Properties predicted by machine learning for known or invented materials (not first-principles results).

1. P6₃/mmc Mg(0001) on Fd-3m C(110): ML-r²SCAN+rVV10 with HSE06 band edges (remark: this method failed a lab check) Ec − EF at the interface 4.3 eV
2. monoclinic Ca₂ZnB₃P₃ in Cm, #8, Pb substitutional on P (PbP): an ML model of the study of a defect (r²SCAN+rVV10, against HSE06's band edges) (remark: further charges may be stable) E_form (mid-gap Fermi level, growth conditions favoring the defect) 2.2 eV
3. amorphous tellurium silicon oxynitride (Si/(Te+Si) = 0.3, N/(N+O) = 0.34): ML-r²SCAN+rVV10 (remark: a learned potential made the glass) energy of formation -1.2 eV per atom
4. cubic YZr₃O₄ in Pm-3m, #221: ML-r2SCAN meta-GGA room-temperature resistivity 39 μΩ cm
5. InAlSb (In fraction 0.0625)/InAlSb (In fraction 0.125) on a (001) GaSb substrate: ML-HSE06 + SOC (remark: this method failed a lab check) hole barrier from In₀.₀₆₂₅Al₀.₉₃₇₅Sb into In₀.₁₂₅Al₀.₈₇₅Sb 0.0 eV
6. Zn2Cd3Sb4As2 in P-1, (001) surface, from the bulk band edges: ML-r²SCAN+rVV10 ionization potential (IP) 4.5 eV
7. TlMgPO4 in Pnma: ML-HSE06 hybrid DFT optical dielectric constant 3.2
8. cubic Pt₄Fe₂O in Fd-3m, #227, migration of the O vacancy, path: the easiest: ML-r²SCAN on a learned potential's paths E_mig 2.1 eV